Estimated by a model fitted to DFT

Formula; Theory; Remark; Ideal work of separation [J/m2]
I4/mcm Ni2B(110) on P3121 BiPO4(0001); ML-r2SCAN+rVV10; this method failed a lab check: work of separation; 1.59
P63mc AlN(10-10) on Immm LiC(101); ML-r2SCAN+rVV10; -; 1.55
NbIr3 (110) on a NbRu (101) substrate; ML-r2SCAN+rVV10; -; 5.63
ScNiSb (110) on a CaSe (100) substrate; ML-r2SCAN+rVV10; -; 0.69
Cu2S (100) on a RbAu (110) substrate; ML-r2SCAN+rVV10; -; 0.76
Pm-3m MgPd(111) on Pm-3m Ti3AlC(111); ML-r2SCAN+rVV10; -; 3.31
Pd(001) on Si-ended La2SiO5(010) (X1 oxyorthosilicate structure); ML-r2SCAN+rVV10; this method failed a lab check: a work of adhesion's change between two substrates; 0.98
Pt (100) on a ScRh3 (100) substrate; ML-r2SCAN+rVV10; -; 5.63
ErAs (100) on a ZrS (001) substrate; ML-r2SCAN+rVV10; -; 0.76
P6/mmm SrAg5(0001) on P-3m1 PtSe2(0001); ML-r2SCAN+rVV10; -; 1.09
Pt (111)/Ca-terminated CaSnO3 (010) interface; ML-r2SCAN+rVV10; this method failed a lab check: a work of adhesion's change between two substrates; 1.24
HfH2 (112) on a NbP (001) substrate; ML-r2SCAN+rVV10; -; 3.69
Fm-3m Ir2P(100) on P4/mmm NbIr(110); ML-r2SCAN+rVV10; -; 7.6
Pt2Si (112) on a ScPt (110) substrate; ML-r2SCAN+rVV10; -; 3.3
Pd3Sn (111) on a Sr2Nb5O9 (001) substrate; ML-r2SCAN+rVV10; -; 1.41
Tl (0001)/Sr2TiO4 (001) interface; ML-r2SCAN+rVV10; this method failed a lab check: a work of adhesion's change between two substrates; 0.54